At the ML-r²SCAN and r²SCAN+rVV10 level, calcium lutetium silver telluride (CaLuAgTe<sub>3</sub>) [Pnma, no. 62] shows an ε<sub>inf</sub> of 8.
At the ML-r2SCAN level, OsSiTe [P2<sub>1</sub>/c, no. 14] shows an ion-clamped dielectric constant (r²SCAN) of 17.
At the ML-HSE06 level, Cl<sub>6</sub>OSr<sub>4</sub> [P6<sub>3</sub>mc, no. 186] shows an ε<sub>inf</sub> of 2.9.
At the ML-r2SCAN level, LiZn2PS [R3m] shows an ion-clamped dielectric constant (r²SCAN) of 7.0.
According to ML-HSE06, CdSe<sub>3</sub>Te [Pnma, no. 62] has an ε<sub>inf</sub> of 10.
According to ML-HSE06, magnesium nickel oxide (Mg<sub>4</sub>NiO<sub>5</sub>) [I4/mmm, no. 139] has an ε<sub>inf</sub> of 3.4.
According to ML-r²SCAN and r²SCAN+rVV10, BiSb3S6 [P21/m] has an ε<sub>inf</sub> of 11.
According to ML-r2SCAN, Ba<sub>2</sub>HN [R-3m, no. 166] has an ε<sub>inf</sub> of 5.9.
According to ML-r²SCAN+U and HSE06, MgHS5O4 [R-3m] has an ε<sub>inf</sub> of 3.1.
According to ML-HSE06, neodymium cobalt oxide (NdCoO<sub>3</sub>) [Iba2, no. 45] has an ε<sub>inf</sub> of 5.9.
According to ML-HSE06, cesium lithium protactinium selenide (CsLiPaSe<sub>3</sub>) [Cmcm, no. 63] has an ε<sub>inf</sub> of 4.7.
At the ML-r2SCAN level, Mg(OH)<sub>2</sub>·H<sub>2</sub>O [R3, no. 146] shows an ion-clamped dielectric constant (r²SCAN) of 2.3.
At the ML-HSE06 level, La6Y2Ti3MnFe8O30 [P1] shows an ε<sub>inf</sub> of 5.3.
At the ML-HSE06 level, calcium silver fluoride (CaAg<sub>4</sub>F<sub>6</sub>) [P4/mmm, no. 123] shows an ε<sub>inf</sub> of 2.8.
According to ML-r2SCAN, Cs4BiSb3 [P-1] has an ε<sub>inf</sub> of 7.1.
At the ML-r2SCAN level, FeTiSbO6 [P312] shows an ε<sub>inf</sub> of 5.7.
According to ML-HSE06, on the structure from r²SCAN+rVV10, Ba<sub>2</sub>PbS<sub>6</sub>Si [P2, no. 3] has an optical dielectric constant ε<sub>∞</sub> calculated with HSE06 of 5.8.
At the ML-HSE06 level, cesium beryllium bismuth telluride (Cs<sub>6</sub>BeBi<sub>2</sub>Te) [P-42c, no. 112] shows an ε<sub>inf</sub> of 5.2.
According to ML-r²SCAN and HSE06, As<sub>4</sub>Bi<sub>2</sub>GdKO<sub>15</sub> [P2, no. 3] has an ε<sub>inf</sub> of 3.5.
According to ML-r²SCAN+U and HSE06, SrNiO2 [P-1] has an ε<sub>inf</sub> of 4.0.
At the ML-r²SCAN and r²SCAN+rVV10 level, thallium indium selenide (TlInSe<sub>2</sub>) [R-3m, no. 166] shows an ε<sub>inf</sub> of 11.
According to ML-HSE06, lutetium niobium oxide (Lu<sub>3</sub>NbO<sub>7</sub>) [Cmcm, no. 63] has an ε<sub>inf</sub> of 4.3.
According to ML-r2SCAN, As<sub>2</sub>Se<sub>6</sub>Sr<sub>2</sub> [P2<sub>1</sub>/c, no. 14] has an ion-clamped dielectric constant (r²SCAN) of 6.4.
At the ML-r2SCAN level, LiMgN [P42/mmc] shows an ε<sub>inf</sub> of 4.7.